Surrogate-model predictions for known or invented materials (not simulated directly):

Within ML-HSE06, Mg2CdS3 (C2/m, monoclinic) is found to have a predicted band-gap energy of 2.8 eV.
Within ML-r²SCAN+rVV10, Sc3SbTe3 (P21/m, monoclinic) is found to have a shear modulus of 31 GPa.